Machine-learning estimates, not calculations

{"formula": "monoclinic ZrO2", "sg": "P21/c", "case": "Mg replacing a Zr atom beside Ca substituting for Zr", "xc": "ML-estimated HSE06", "neutral binding energy [eV]": 0.97}
{"formula": "NiSi", "case": "Pd_Si bound to a nearest-neighbour Si vacancy, orthorhombic", "xc": "estimated r2SCAN", "migration barrier [eV]": 1.76}
{"formula": "polar orthorhombic HfO2", "case": "nearest-neighbor pair of Ta substituting for Hf and P in place of one Hf atom", "xc": "ML-HSE06", "remark": "shallow levels aren't counted", "ε(-3/-4) above the valence band maximum [eV]": 5.5}
{"formula": "2H-WS2", "case": "Mo substituting for W immediately neighbouring Li occupying one W site", "xc": "ML-predicted HSE06", "remark": "shallow levels aren't counted", "position of the -1/-2 level above the VBM [eV]": 0.71}
{"formula": "rutile GeO2", "sg": "P42/mnm", "case": "C on O's site next to Ti on Ge's site", "xc": "estimated HSE06", "remark": "shallow levels aren't counted", "transition level above valence band (+2/0) [eV]": 1.91}
{"formula": "α-GaN", "case": "Fe in place of one Ga atom paired with a Na_i interstitial", "xc": "estimated HSE06", "binding energy in the neutral charge state [eV]": 1.23}
{"formula": "c-Si", "case": "nearest-neighbor pair of an O interstitial and Pd at a Si site", "xc": "ML-estimated HSE06", "complex binding energy for total charge 0 [eV]": 0.57}
{"formula": "HfZrO4", "sg": "Pc", "case": "Mg on the Hf sublattice paired with the Mg_Zr substitutional defect at nearest-neighbour distance, an ordered alloy", "xc": "ML-estimated HSE06", "remark": "shallow levels aren't counted", "ε(0/-1) above the valence band maximum [eV]": 1.39}
{"formula": "ZnSe", "case": "diffusing Pt interstitials in charge state 0, zinc-blende", "xc": "ML-predicted r2SCAN", "migration barrier [eV]": 0.66}
{"formula": "β-Si3N4", "case": "B on interstitial sites in the +3 charge state", "xc": "surrogate r2SCAN", "migration energy [eV]": 0.74}
{"formula": "litharge-type SnO", "case": "Pd atom at an interstitial site in charge state 0", "xc": "ML-HSE06", "migration barrier [eV]": 0.7}
{"formula": "3C-silicon carbide", "sg": "F-43m, No. 216", "case": "vacancy-mediated vanadium diffusion on the C sublattice, charge state -2", "xc": "ML-predicted r²SCAN", "migration barrier [eV]": 4.31}
{"formula": "HfSiO4", "sg": "I41/amd", "case": "nearest-neighbour pair of La substituting for Hf and a single Sr atom replacing Si", "xc": "surrogate HSE06", "binding energy (positive if they attract) (between neutral defects) [eV]": 1.16}
{"formula": "rhombohedral LaAlO3", "case": "Be on La's site next to a vacancy of Al", "xc": "estimated HSE06", "remark": "shallow levels aren't counted", "thermodynamic +2/+1 level above the valence band [eV]": 0.43}
{"formula": "YF3", "sg": "Pnma", "case": "mobile interstitial Pd in the +1 charge state, orthorhombic", "xc": "estimated r2SCAN", "hopping barrier for long-range diffusion [eV]": 1.29}
{"formula": "θ-Al2O3", "case": "F_O substitutional defect next to Lu at a site normally held by Al", "xc": "estimated HSE06", "binding energy at E_F = mid-gap [eV]": 0.29}
{"formula": "zinc-blende ZnS", "case": "Ge on the Zn sublattice and Cu substituting for Zn on neighbouring sites", "xc": "ML-predicted HSE06", "energy released by the reaction Cu_Zn(-1) + Ge_Zn(+2) → Cu_Zn–Ge_Zn(+1) [eV]": 0.99}
{"formula": "tetragonal SrTiO3", "case": "Y substituting for Sr and Mg occupying one Ti site side by side", "xc": "estimated HSE06", "binding energy with the Fermi level at the conduction band's bottom [eV]": -0.01}
{"formula": "diamond-cubic Ge", "sg": "Fd-3m", "case": "complex of Pt on the Ge site and a Li atom at an interstitial site", "xc": "surrogate HSE06", "remark": "shallow levels aren't counted", "+1/0 charge-state transition energy above the VBM [eV]": 0.19}
{"formula": "bulk 2H-MoS2", "case": "aluminum on the molybdenum site paired with niobium substituting for molybdenum", "xc": "estimated HSE06", "pair binding energy (Al_Mo(-2) + Nb_Mo(-1) → Al_Mo–Nb_Mo(-3)) [eV]": -0.85}
{"formula": "bulk hexagonal BN", "case": "Ta-on-B substitution and a single Ta atom replacing B on neighbouring sites", "xc": "ML-predicted HSE06", "remark": "shallow levels aren't counted", "transition level above valence band (-1/-2) [eV]": 5.11}
{"formula": "anatase TiO2", "case": "+1 state of Ru in interstitial configuration", "xc": "estimated r2SCAN", "migration enthalpy [eV]": 1.33}
{"formula": "α-quartz SiO2", "case": "Ba occupying one Si site in the first coordination shell of N at a site normally held by O", "xc": "ML-predicted HSE06", "binding energy (positive if they attract) (Fermi level at the conduction band's bottom) [eV]": -1.79}
{"formula": "In2O3", "sg": "Ia-3", "case": "tungsten migration by the interstitial mechanism, bixbyite, charge +1", "xc": "ML-estimated HSE06", "migration barrier [eV]": 1.52}
{"formula": "monoclinic Ga2O3", "case": "La on Ga's site next to interstitial Be", "xc": "surrogate HSE06", "binding energy (positive if they attract) (La_Ga(0) + Be_i(+2) → La_Ga–Be_i(+2)) [eV]": 0.13}
{"formula": "sphalerite-type CdTe", "case": "Ni on Cd's site next to interstitial O", "xc": "estimated HSE06", "charge-neutral pair binding energy [eV]": 0.2}
{"formula": "Ta", "sg": "Im-3m", "case": "vacancy-mediated Ga_Ta (V_Ta partner), bcc", "xc": "ML-predicted r2SCAN", "activation energy for migration [eV]": 0.95}
{"formula": "BAs", "sg": "F-43m", "case": "Ru_int in the +2 charge state, zinc-blende", "xc": "ML-r2SCAN", "energy barrier for diffusion (excluding formation) [eV]": 2.12}
{"formula": "cubic Sc2O3", "case": "Re on Sc's site next to a vacancy of O", "xc": "ML-estimated HSE06", "remark": "shallow levels aren't counted", "transition level above valence band (-1/-2) [eV]": 5.13}
{"formula": "InGaZnO4", "sg": "P2/m", "case": "substitutional La on the Ga site immediately neighbouring a single W atom replacing Ga, an ordered alloy", "xc": "ML-estimated HSE06", "remark": "shallow levels aren't counted", "+2/+1 charge-state transition energy above the VBM [eV]": 2.59}
{"formula": "wurtzite ZnO", "sg": "P63mc", "case": "nearest-neighbour configuration of H at an interstitial site and P occupying one O site", "xc": "ML-estimated HSE06", "binding energy associated with P_O(0) + H_i(+1) → P_O–H_i(+1) [eV]": 0.37}
{"formula": "MgO", "sg": "Fm-3m", "case": "nearest-neighbour configuration of Cl on the O sublattice and As at a site normally held by O", "xc": "surrogate HSE06", "binding energy (positive if they attract) (As_O(0) + Cl_O(+1) → As_O–Cl_O(+1)) [eV]": 0.27}